Crystal, Method, Remark, Density [g/cm3]
amorphous Nb41Ga21Sn20In18 oxide, ML-r2SCAN+rVV10, a learned potential made the glass, 5.5
amorphous Hf42In40Si18 oxide, ML-r2SCAN+rVV10, a learned potential made the glass, 7.2
"amorphous silicon phosphorus aluminum oxide (P/(Si+P+Al) = 0.26, Al/(Si+P+Al) = 0.04)", ML-r2SCAN+rVV10, a learned potential made the glass, 2.3
"amorphous HfSiON (27.6 at.% Hf, 9.7 at.% Si, 38.9 at.% O and 23.8 at.% N)", ML-r2SCAN+rVV10, a learned potential made the glass, 8.2